Na2Ga2GeSe6 (Cc)
functional: ML-r2SCAN+rVV10
estimated volume deformation potential of the band gap a_V: 0.14 eV

Ba₂Cu₂Te₅Th (C2/m, No. 12)
functional: ML-r2SCAN+rVV10
estimated volume deformation potential of the band gap a_V: 2.53 eV